# Estimates from a network trained on simulations for materials that may not exist

Task: estimate the ML-r2SCAN+rVV10 result for Pb(001) on TiSi(110) (FeB structure) (remark: this method failed a lab check).
Answer: work of separation 1.15 J/m²

Q: What does ML-r2SCAN+rVV10 give for the VSi-ended V<sub>3</sub>Si (001) (A15 type)–Fe (110) interface (remark: this method failed a lab check)?
A: The work of separation is 4.51 J/m².

Q: What does ML-r2SCAN+rVV10 give for the ZnTiO<sub>3</sub> (0001) (ilmenite type)–Li (110) interface (remark: this method failed a lab check)?
A: The work of separation is 2.16 J/m².

Q: What does ML-r2SCAN+rVV10 give for the CaF<sub>2</sub> (110) (fluorite type)–Rh (111) interface (remark: this method failed a lab check)?
A: The work of separation is 0.62 J/m².

Q: What does ML-r2SCAN+rVV10 give for the MoN (10−10) (δ-MoN type)–Na (110) interface (remark: this method failed a lab check)?
A: The work of separation is 1.27 J/m².

Q: What does ML-r2SCAN+rVV10 give for Re(0001) on Hf-ended SrHfO3(101) (orthorhombic perovskite structure) (remark: this method failed a lab check)?
A: The work of separation is 1.61 J/m².

Task: estimate the ML-r2SCAN+rVV10 result for Ag(001) on MoB2(10−14) (rhombohedral MoB2 structure) (remark: this method failed a lab check).
Answer: work of separation 2.35 J/m²

Task: estimate the ML-r2SCAN+rVV10 result for the VSi<sub>2</sub> (11−21) (C40 type)–Cr (110) interface (remark: this method failed a lab check).
Answer: work of separation 4.08 J/m²

Task: estimate the ML-r2SCAN+rVV10 result for the Ni<sub>2</sub>Si (101) (Co2Si type)–Co (0001) interface (remark: this method failed a lab check).
Answer: work of separation 4.11 J/m²

Task: estimate the ML-r2SCAN+rVV10 result for the MgSiN<sub>2</sub> (100) (β-NaFeO2 type)–CoAl (110) interface (remark: this method failed a lab check).
Answer: work of separation 2.18 J/m²

Task: estimate the ML-r2SCAN+rVV10 result for the B-ended TiB<sub>2</sub> (0001) (aluminium diboride type)–Zn (0001) interface (remark: this method failed a lab check).
Answer: work of separation 2.42 J/m²

Task: estimate the ML-r2SCAN+rVV10 result for CuAu(101) on Hf-ended SrHfO3(101) (orthorhombic perovskite structure) (remark: this method failed a lab check).
Answer: work of separation 1.19 J/m²

Task: estimate the ML-r2SCAN+rVV10 result for the N-ended MoN (11−20) (δ-MoN type)–Ba (110) interface (remark: this method failed a lab check).
Answer: work of separation 1.81 J/m²

Task: estimate the ML-r2SCAN+rVV10 result for the MgO (110) (rock salt type)–Zn (0001) interface (remark: this method failed a lab check).
Answer: work of separation 1.35 J/m²

Task: estimate the ML-r2SCAN+rVV10 result for the MoO<sub>2</sub> (100) (tugarinovite type)–Co (0001) interface (remark: this method failed a lab check).
Answer: work of separation 1.93 J/m²

Q: What does ML-r2SCAN+rVV10 give for the Mo-ended Mo<sub>3</sub>Si (001) (A15 type)–Fe (110) interface (remark: this method failed a lab check)?
A: The work of separation is 4.17 J/m².

Task: estimate the ML-r2SCAN+rVV10 result for the SiC (10−10) (4H structure)–Fe (110) interface (remark: this method failed a lab check).
Answer: work of separation 3.66 J/m²

Q: What does ML-r2SCAN+rVV10 give for the Nb<sub>2</sub>C (01−11) (anti-CdI2 type)–CuAu (101) interface (remark: this method failed a lab check)?
A: The work of separation is 3.03 J/m².

Task: estimate the ML-r2SCAN+rVV10 result for the ScPO<sub>4</sub> (100) (zircon type)–Li (110) interface (remark: this method failed a lab check).
Answer: work of separation 0.90 J/m²

Q: What does ML-r2SCAN+rVV10 give for the HfC (001) (rock salt type)–Pt (111) interface (remark: this method failed a lab check)?
A: The work of separation is 3.48 J/m².

Task: estimate the ML-r2SCAN+rVV10 result for the PtSi (111) (MnP type)–CuPd (110) interface (remark: this method failed a lab check).
Answer: work of separation 3.18 J/m²

Q: What does ML-r2SCAN+rVV10 give for the MoB (110) (α-MoB type)–Cu (111) interface (remark: this method failed a lab check)?
A: The work of separation is 3.41 J/m².

Task: estimate the ML-r2SCAN+rVV10 result for the Al<sub>2</sub>SiO<sub>5</sub> (001) (andalusite type)–Pb (111) interface (remark: this method failed a lab check).
Answer: work of separation 0.50 J/m²

Task: estimate the ML-r2SCAN+rVV10 result for Ga(010) on CoSi2(110) (fluorite structure) (remark: this method failed a lab check).
Answer: work of separation 2.54 J/m²